| Formula | Theory | Remark | Density ρ [g/cc] |
|---|---|---|---|
| a-HfGeOx (Hf:Ge = 64:36) | ML-r²SCAN+rVV10 | a learned potential made the glass | 7.50 |
| a-HfZrMgOx (Hf:Zr:Mg = 80:11:9) | ML-r²SCAN+rVV10 | a learned potential made the glass | 8.71 |
| Co–Hf metallic glass (79 at.% Co and 21 at.% Hf) | ML-r²SCAN | a learned potential made the glass | 10.86 |
| a-W0.41Ta0.32Si0.27Ox | ML-r²SCAN+rVV10 | a learned potential made the glass | 5.17 |
| a-Ta0.48Si0.28Al0.24Ox | ML-r²SCAN+rVV10 | a learned potential made the glass | 5.17 |
| a-B0.72Mg0.24Sr0.04Ox | ML-r²SCAN+rVV10 | a learned potential made the glass | 2.41 |
| a-Si–Sb–Se–S (12 at.% Si, 28 at.% Sb, 56 at.% Se and 4 at.% S) | ML-r²SCAN+rVV10 | a learned potential made the glass | 4.49 |
| amorphous Hf35Al35Y17Si13 oxide | ML-r²SCAN+rVV10 | a learned potential made the glass | 5.91 |